- LaIrVO6 (lanthanum iridium vanadium oxide) in P312, no. 149: ML-PBEsol+U highest polar LO phonon frequency 700 cm^-1